formula, space group, case, method, remark, result
"a-HfO2 with a Pt3Hf metal gate, interfacial oxygen 7 nm⁻²", -, -, ML-r2SCAN meta-GGA, a learned potential made the glass, unrelaxed work of separation 3.83 J/m²
InGaSb2(001) (P-4m2) [zincblende (100)]/GaN(110) (F-43m) heterointerface, -, -, ML-r²SCAN+rVV10 with HSE06 band edges, -, valence offset (film less substrate) 2.17 eV
Y8CuGa2(31-1), "C2/m, no. 12", -, an ML model of the study of adsorption in HSE06 (starting from r²SCAN's structures), -, adsorption energy of H by HSE06 -1.26 eV
Na3LiH4, "Cmmm, no. 65", -, ML-r2SCAN meta-GGA, -, formation energy -0.28 eV/atom
Ca2LuThC4, P4/mmm, (110) surface, ML-r2SCAN meta-GGA, -, surface energy 0.77 J/m2
GaIr3, "P3m1, no. 156", -, ML-r2SCAN meta-GGA, -, formation energy -0.11 eV/atom
NaSi2H5Pb2S5, "P2_1/m, no. 11", -, ML-r²SCAN+rVV10, -, bulk modulus 19.5 GPa
RbNaNiHg2H6, Pnma, "(011) surface, from the bulk band edges", ML-r2SCAN meta-GGA, -, ionization energy 3.93 eV